# Surrogate-model predictions for possibly hypothetical materials (not simulated directly)

According to ML-r2SCAN+rVV10, Li(110) on top of SrO-terminated SrTiO3(001) (remark: this method failed a lab check) has a work of separation of 1.03 J/m².
At the ML-r2SCAN+rVV10 level, monolayer SnSe on ZrTe2 shows a unrelaxed work of separation of 0.34 J/m².
At the ML-DFT (r2SCAN) level, Co4 In1 Pa1 [No. 216] shows a plasma frequency of 2.47 eV.
According to ML-DFT (r2SCAN), Ca at infinite dilution in bcc Ta has a heat of solution from its element of 3.01 eV.
At the ML-r2SCAN+rVV10 level, bilayer Nb2GeTe4 (remark: this method failed a lab check) shows a work of separation of 0.328 J/m².
At the ML-DFT (r2SCAN) level, Cr8 K5 S16 [No. 166] shows a formation energy of -1.13 eV per atom.
At the ML-DFT (r2SCAN) level, Fe3PdAs2 [Pmc21] shows a formation energy of -0.09 eV per atom.
According to ML-HSE06 + spin-orbit coupling, In0.3125Ga0.6875As0.375Sb0.625/In0.5Ga0.5As on Al0.125Ga0.875As(001) (remark: this method failed a lab check) has an electron barrier from the first layer into the second of -0.33 eV.
According to ML-r2SCAN+U, Ca4 O22 Pt4 Ta1 V5 [No. 15] has a bulk modulus of 117 GPa.
According to ML-r2SCAN with HSE06 band edges, O vacancy in SrMoO4 [I41/a] (in the growth that favours it most) (remark: further charges may be stable) has a formation energy with Fermi level in mid gap of 0.75 eV.
According to ML-r2SCAN with HSE06 band edges, MgRh/InGaP2(001) (remark: this method failed a lab check) has an electron barrier of 0.79 eV.
According to ML-HSE06 + spin-orbit coupling, In0.375Al0.625As0.6875Sb0.3125/AlAsSb (37.5% Sb), (001) orientation, at the in-plane lattice constant of In0.875Al0.125As (remark: this method failed a lab check) has a hole barrier from the first layer into the second of 0.05 eV.
At the ML-DFT (r2SCAN) level, a neutral vacant nitrogen site (Va_N) in Fe1 N2 W1 [No. 63] (in the nitrogen-rich limit) shows a formation energy of 1.72 eV.
At the ML-hybrid DFT (HSE06) level, F on S's site in Sr2SF2 [I4/mmm] (remark: further charges may be stable) shows a transition level above valence band (0/-1) of 4.02 eV.
At the ML-DFT (r2SCAN) level, Cu1 Ge1 La1 [No. 186] shows a plasma energy in r2SCAN of 1.51 eV.
At the ML-r2SCAN+rVV10 with HSE06 band edges level, W(110) on top of TeO2(100) shows an electron barrier of 2.03 eV.
According to ML-DFT (r2SCAN), C2 Zr5 (31-1) [No. 15] has a surface energy of 2.03 J/m².
At the ML-DFT (r2SCAN) level, MgTaB4 [Immm] shows an estimated band gap of 0.00 eV.
At the ML-r2SCAN+rVV10 with HSE06 band edges level, monolayer PbI2 on Tl(10-10) (remark: this method failed a lab check) shows an electron barrier of -0.39 eV.
According to ML-r2SCAN+rVV10, Si36Zr19Te45 glass (remark: a learned potential made the glass) has a density of 4.65 g/cm³.
According to ML-DFT (r2SCAN), Cu2 La1 Ru1 [No. 166] has a shear modulus of 28.0 GPa.
At the ML-r2SCAN+rVV10 with HSE06 band edges level, the single-layer GaTe/NiSi2(110) interface (remark: this method failed a lab check) shows an electron barrier of 0.86 eV.
According to ML-DFT (r2SCAN), As1 In1 S3 [No. 36] has an electronic permittivity by r2SCAN of 9.5.
According to ML-DFT (r2SCAN), Ba1 H9 Tc1 [No. 194] has a static dielectric constant of 11.0.